Neural-network predictions (not simulated directly):

Crystal & Functional & Remark & n-type Schottky barrier [eV] \\
\hline
HfOs contact to β-Ga₂O₃ (2̄01) & ML-r2SCAN with HSE06 band edges & this method failed a lab check & -0.23 \\
Hf₃Rh₅ contact to SiGe (110) & ML-r2SCAN with HSE06 band edges & this method failed a lab check & 0.70 \\
Nb₃Ge contact to AlGaAs₂ (110) & ML-r2SCAN with HSE06 band edges & this method failed a lab check & 0.77 \\
VRh contact to CdSe (0001) & ML-r2SCAN with HSE06 band edges & this method failed a lab check & -0.27 \\
Ta₃B₄ contact to 4H-SiC (0001̄) & ML-r2SCAN with HSE06 band edges & this method failed a lab check & 0.88 \\
TaS2 on Si(110) & ML-r2SCAN with HSE06 band edges & this method failed a lab check & 0.15 \\
Y₅Sn₃ contact to 3C-SiC (100) & ML-r2SCAN with HSE06 band edges & this method failed a lab check & 0.42 \\
RhSi contact to Ga₂AsP (001) & ML-r2SCAN with HSE06 band edges & this method failed a lab check & 1.17 \\